Formula & Theory & Remark & CBO (second layer − the first layer) [eV] \\
\hline
SiGe (25% Ge)–SiSn (3.125% Sn) heterointerface, pseudomorphic on Si(001) & ML-HSE06 + SOC & this method failed a lab check & -0.09 \\
AlGaN (68.75% Al)–InAlN (12.5% In) heterointerface, pseudomorphic on AlN(0001) & ML-HSE06 + SOC & this method failed a lab check & -0.33 \\
CdSTe (25% Te)–HgMgSe (25% Hg) heterointerface, pseudomorphic on Hg$_{0.25}$Mg$_{0.75}$Se(110) & ML-HSE06 + SOC & this method failed a lab check & 0.28 \\
InGaAs (37.5% In)–SiGe (68.75% Ge) heterointerface, pseudomorphic on GaAs(001) & ML-HSE06 + SOC & this method failed a lab check & 0.27 \\
AlAsSb (62.5% Sb)–CdSeTe (62.5% Te) heterointerface, pseudomorphic on InP(001) & ML-HSE06 + SOC & this method failed a lab check & -0.66 \\
ZnSe0.375Te0.625/AlP on AlAs0.75P0.25(001) & ML-HSE06 + SOC & this method failed a lab check & -0.67 \\
In$_{0.125}$Ga$_{0.875}$As$_{0.1875}$P$_{0.8125}$–InAlAs (93.75% In) heterointerface, pseudomorphic on GaP(001) & ML-HSE06 + SOC & this method failed a lab check & -0.86 \\
InP–AlAs heterointerface, pseudomorphic on GaAs(001) & ML-HSE06 + SOC & this method failed a lab check & 0.30 \\
ZnO–InAlN (12.5% In) heterointerface, pseudomorphic on ZnO(0001) & ML-HSE06 + SOC & this method failed a lab check & 1.02 \\
In0.4375Al0.5625As0.625Sb0.375/MgSe on InP(001) & ML-HSE06 + SOC & this method failed a lab check & 0.15 \\
SiGe (18.75% Ge)–GeSn (6.25% Sn) heterointerface, pseudomorphic on Si$_{0.4375}$Ge$_{0.5625}$(001) & ML-HSE06 + SOC & this method failed a lab check & 0.50 \\
Cd$_{0.25}$Mg$_{0.75}$S$_{0.4375}$Se$_{0.5625}$–In$_{0.8125}$Al$_{0.1875}$As$_{0.9375}$P$_{0.0625}$ heterointerface, pseudomorphic on ZnTe(001) & ML-HSE06 + SOC & this method failed a lab check & -0.72 \\
In$_{0.1875}$Ga$_{0.8125}$As$_{0.1875}$Sb$_{0.8125}$–Al$_{0.625}$Ga$_{0.375}$As$_{0.5625}$Sb$_{0.4375}$ heterointerface, pseudomorphic on GaSb(001) & ML-HSE06 + SOC & this method failed a lab check & 0.41 \\
GaAsSb (50% Sb)–In$_{0.25}$Al$_{0.75}$As$_{0.25}$Sb$_{0.75}$ heterointerface, pseudomorphic on InP(001) & ML-HSE06 + SOC & this method failed a lab check & 0.41 \\
Ge–GeSn (3.125% Sn) heterointerface, pseudomorphic on GaAs(110) & ML-HSE06 + SOC & this method failed a lab check & -0.05 \\
InGaAs (37.5% In)–GaAsSb (56.25% Sb) heterointerface, pseudomorphic on InAs(110) & ML-HSE06 + SOC & this method failed a lab check & 0.47 \\
In0.25Ga0.75As0.1875P0.8125/Al0.75Ga0.25As0.5P0.5 on GaAs(001) & ML-HSE06 + SOC & this method failed a lab check & -0.20 \\
GaAsSb (81.25% Sb)–AlGaAs (43.75% Al) heterointerface, pseudomorphic on GaAs(110) & ML-HSE06 + SOC & this method failed a lab check & 0.37 \\
Al0.5Ga0.5P/In0.0625Al0.9375As on GaAs(001) & ML-HSE06 + SOC & this method failed a lab check & 0.24 \\
MgTe/Zn0.1875Cd0.8125Se0.9375Te0.0625 on Zn0.5Cd0.3125Mg0.1875Te(001) & ML-HSE06 + SOC & this method failed a lab check & -1.58 \\
SiGe (56.25% Ge)–GaAsSb (25% Sb) heterointerface, pseudomorphic on Si$_{0.75}$Ge$_{0.25}$(001) & ML-HSE06 + SOC & this method failed a lab check & 0.14 \\
ZnCdSe (25% Zn)–Al$_{0.9375}$Ga$_{0.0625}$As$_{0.6875}$Sb$_{0.3125}$ heterointerface, pseudomorphic on InP(001) & ML-HSE06 + SOC & this method failed a lab check & 0.87 \\
Ge–SiGe (43.75% Ge) heterointerface, pseudomorphic on Si(110) & ML-HSE06 + SOC & this method failed a lab check & -0.04 \\
HgMgTe (62.5% Hg)–CdMgTe (81.25% Cd) heterointerface, pseudomorphic on Zn$_{0.0625}$Mg$_{0.9375}$Te(001) & ML-HSE06 + SOC & this method failed a lab check & 0.61 \\
In0.1875Al0.625Ga0.1875As/In0.5Al0.25Ga0.25P on GaAs(001) & ML-HSE06 + SOC & this method failed a lab check & 0.00 \\
In0.8125Ga0.1875As0.5P0.5/In0.3125Al0.6875As0.9375P0.0625 on GaAs(001) & ML-HSE06 + SOC & this method failed a lab check & 0.57 \\
In0.6875Al0.25Ga0.0625Sb/In0.5Al0.5Sb on In0.6875Ga0.3125Sb(001) & ML-HSE06 + SOC & this method failed a lab check & 0.29 \\
Al$_{0.0625}$Ga$_{0.9375}$As$_{0.5625}$Sb$_{0.4375}$–GaAsSb (93.75% Sb) heterointerface, pseudomorphic on InP(110) & ML-HSE06 + SOC & this method failed a lab check & 0.26 \\
AlGaN (62.5% Al)–InAlN (12.5% In) heterointerface, pseudomorphic on Al$_{0.5}$Ga$_{0.5}$N(0001) & ML-HSE06 + SOC & this method failed a lab check & -0.18 \\
AlAsP (43.75% P)–GaAsSb (6.25% Sb) heterointerface, pseudomorphic on InP(001) & ML-HSE06 + SOC & this method failed a lab check & -0.21 \\
AlGaAs (12.5% Al)–Ge heterointerface, pseudomorphic on GaAs(001) & ML-HSE06 + SOC & this method failed a lab check & -0.06 \\
GaAs0.375Sb0.625/AlAs0.3125Sb0.6875 on InP(001) & ML-HSE06 + SOC & this method failed a lab check & 0.30 \\